Values estimated by a neural network for known or invented materials.

ML-r2SCAN with HSE06 band edges predicts that Se vacancy in Cd2SeTe [P3m1] (in the growth that favours it most) (remark: further charges may be stable) has a defect formation energy with E_F halfway between the VBM and CBM of 1.28 eV.
ML-r2SCAN+rVV10 with HSE06 band edges gives In incorporated on the Sb sublattice (InSb) in orthorhombic GaSbTe3 [Pnma, No. 62] (at the defect's most favorable μ limit) (remark: further charges may be stable) a defect formation energy with E_F halfway between the VBM and CBM of 0.41 eV.
ML-r2SCAN with HSE06 band edges gives a Zr vacancy defect (VZr) in tetragonal Zr2Y2O5Se2 [I4/mmm, No. 139] (at the defect's most favorable μ limit) (remark: further charges may be stable) a defect formation energy with E_F halfway between the VBM and CBM of 3.45 eV.
ML-r2SCAN with HSE06 band edges gives Se on Te's site in Y4Cu4Te9 [Pnma] (in the growth that favours it most) (remark: further charges may be stable) a defect formation energy with E_F halfway between the VBM and CBM of 0.17 eV.
ML-r2SCAN with HSE06 band edges predicts that Cd incorporated on the In sublattice (CdIn) in rhombohedral ordered Ga0.5In0.5As [R3m, No. 160] (at the defect's most favorable μ limit) (remark: further charges may be stable) has a defect formation energy with E_F halfway between the VBM and CBM of 0.33 eV.
an ML model of the study of a defect (r2SCAN+rVV10, against HSE06's band edges, with one trapped carrier's self-interaction removed) predicts that Na incorporated on the Pb sublattice (NaPb) in orthorhombic lead(II) oxide (PbO) [Pbcm, No. 57] (remark: further charges may be stable) has a defect formation energy at mid-gap under the most favorable growth conditions of 0.37 eV.
an ML model of the study of a defect (r2SCAN, against HSE06's band edges) predicts that Gd on In's site in CuZn2InS4 [I-42m] (remark: further charges may be stable) has a defect formation energy at mid-gap under the most favorable growth conditions of 0.94 eV.
ML-r2SCAN with HSE06 band edges predicts that vanadium incorporated on the Bi sublattice in monoclinic BiY3O3 [C2/m, No. 12] (at the defect's most favorable μ limit) (remark: further charges may be stable) has a defect formation energy with E_F halfway between the VBM and CBM of 1.19 eV.
ML-r2SCAN with HSE06 band edges gives Cl incorporated on the S sublattice (ClS) in orthorhombic BeHgS2 [Pna2_1, No. 33] (at the defect's most favorable μ limit) (remark: further charges may be stable) a defect formation energy with E_F halfway between the VBM and CBM of 0.45 eV.
ML-r2SCAN with HSE06 band edges gives a Cs-on-As antisite (CsAs) in orthorhombic LiCs2AsS4 [Fddd, No. 70] (at the defect's most favorable μ limit) (remark: further charges may be stable) a defect formation energy with E_F halfway between the VBM and CBM of 3.23 eV.
ML-r2SCAN+rVV10 with HSE06 band edges gives La incorporated on the Se sublattice (LaSe) in rhombohedral TeSe2 [R-3m, No. 166] (at the defect's most favorable μ limit) (remark: further charges may be stable) a defect formation energy with E_F halfway between the VBM and CBM of 1.78 eV.
an ML model of the study of a defect (r2SCAN, against HSE06's band edges, with one trapped carrier's self-interaction removed) gives S in an interstitial position (S_i) in monoclinic SnTi3O8 [P2, No. 3] (remark: further charges may be stable) a defect formation energy at mid-gap under the most favorable growth conditions of 0.74 eV.
ML-r2SCAN with HSE06 band edges gives an O self-interstitial (O_i) in tetragonal lanthanum vanadate (LaVO4) [I4_1/amd, No. 141] (at the defect's most favorable μ limit) (remark: further charges may be stable) a defect formation energy with E_F halfway between the VBM and CBM of 2.30 eV.
ML-r2SCAN with HSE06 band edges predicts that Se on O's site in CaBi2O4 [C2/m] (in the growth that favours it most) (remark: further charges may be stable) has a defect formation energy with E_F halfway between the VBM and CBM of 1.61 eV.
ML-r2SCAN+rVV10 with HSE06 band edges gives In incorporated on the Cd sublattice (InCd) in trigonal ordered CdSe0.5S0.5 [P3m1, No. 156] (at the defect's most favorable μ limit) (remark: further charges may be stable) a defect formation energy with E_F halfway between the VBM and CBM of -0.52 eV.
ML-r2SCAN with HSE06 band edges gives Sb incorporated on the O sublattice (SbO) in orthorhombic calcium gallate (CaGa2O4) [Pna2_1, No. 33] (at the defect's most favorable μ limit) (remark: further charges may be stable) a defect formation energy with E_F halfway between the VBM and CBM of 2.44 eV.
an ML model of the study of a defect (r2SCAN+rVV10, against HSE06's band edges) gives H in an interstitial position (H_i) in monoclinic Sn2BaS3 [P2_1/m, No. 11] (remark: further charges may be stable) a defect formation energy at mid-gap under the most favorable growth conditions of 1.43 eV.
ML-r2SCAN with HSE06 band edges gives Mg incorporated on the Y sublattice (MgY) in orthorhombic BiYO3 [Pnma, No. 62] (at the defect's most favorable μ limit) (remark: further charges may be stable) a defect formation energy with E_F halfway between the VBM and CBM of -0.16 eV.
ML-r2SCAN with HSE06 band edges gives H in an interstitial position (H_i) in tetragonal GaZn2CuSe4 [I-42m, No. 121] (at the defect's most favorable μ limit) (remark: further charges may be stable) a defect formation energy with E_F halfway between the VBM and CBM of 1.91 eV.
ML-r2SCAN with HSE06 band edges gives an Al self-interstitial (Al_i) in cubic Al5Sc3O12 [Ia-3d, No. 230] (at the defect's most favorable μ limit) (remark: further charges may be stable) a defect formation energy with E_F halfway between the VBM and CBM of 0.52 eV.
ML-r2SCAN+rVV10 with HSE06 band edges predicts that a Sn-on-Te antisite (SnTe) in tetragonal SnZnAgLiTe4 [I-4, No. 82] (at the defect's most favorable μ limit) (remark: further charges may be stable) has a defect formation energy with E_F halfway between the VBM and CBM of 2.01 eV.
ML-r2SCAN with HSE06 band edges predicts that a Zr-on-Ti antisite (ZrTi) in monoclinic ordered PbZr0.8Ti0.2O3 [Cm, No. 8] (at the defect's most favorable μ limit) (remark: further charges may be stable) has a defect formation energy with E_F halfway between the VBM and CBM of -0.04 eV.
ML-r2SCAN+rVV10 with HSE06 band edges predicts that a Sb-on-Ca antisite (SbCa) in triclinic CaSb2F12 [P-1, No. 2] (at the defect's most favorable μ limit) (remark: further charges may be stable) has a defect formation energy with E_F halfway between the VBM and CBM of 0.17 eV.
ML-r2SCAN with HSE06 band edges predicts that an In self-interstitial (In_i) in rhombohedral InY3O6 [R-3, No. 148] (at the defect's most favorable μ limit) (remark: further charges may be stable) has a defect formation energy with E_F halfway between the VBM and CBM of 2.93 eV.
an ML model of the study of a defect (r2SCAN+rVV10, against HSE06's band edges, with one trapped carrier's self-interaction removed) predicts that Mn on S's site in BaPr2MnS5 [I4/mcm] (remark: further charges may be stable) has a defect formation energy at mid-gap under the most favorable growth conditions of 1.63 eV.
an ML model of the study of a defect (r2SCAN, against HSE06's band edges) predicts that K in an interstitial position (K_i) in tetragonal Au2CaO2 [I4_1/amd, No. 141] (remark: further charges may be stable) has a defect formation energy at mid-gap under the most favorable growth conditions of 2.63 eV.
ML-r2SCAN with HSE06 band edges gives interstitial Li in RbTaO3 [C2/m] (in the growth that favours it most) (remark: further charges may be stable) a defect formation energy with E_F halfway between the VBM and CBM of -0.82 eV.
an ML model of the study of a defect (r2SCAN+rVV10, against HSE06's band edges) gives Li in an interstitial position (Li_i) in tetragonal ordered GaAs0.5P0.5 [P-4m2, No. 115] (remark: further charges may be stable) a defect formation energy at mid-gap under the most favorable growth conditions of 0.72 eV.
an ML model of the study of a defect (r2SCAN, against HSE06's band edges, with one trapped carrier's self-interaction removed) predicts that N incorporated on the O sublattice (NO) in monoclinic Be2Zn2TeO3 [Pc, No. 7] (remark: further charges may be stable) has a defect formation energy at mid-gap under the most favorable growth conditions of 0.79 eV.
an ML model of the study of a defect (r2SCAN+rVV10, against HSE06's band edges) gives H in an interstitial position (H_i) in orthorhombic ordered In0.25Ga0.5Al0.25As [Pmn2_1, No. 31] (remark: further charges may be stable) a defect formation energy at mid-gap under the most favorable growth conditions of 2.01 eV.
ML-r2SCAN with HSE06 band edges gives H in an interstitial position (H_i) in tetragonal ordered Ge0.25Si0.75 [P-4m2, No. 115] (at the defect's most favorable μ limit) (remark: further charges may be stable) a defect formation energy with E_F halfway between the VBM and CBM of 2.12 eV.
ML-r2SCAN with HSE06 band edges predicts that Mn incorporated on the Tb sublattice (MnTb) in monoclinic CdTb3LaSiSe8 [Cm, No. 8] (at the defect's most favorable μ limit) (remark: further charges may be stable) has a defect formation energy with E_F halfway between the VBM and CBM of 0.42 eV.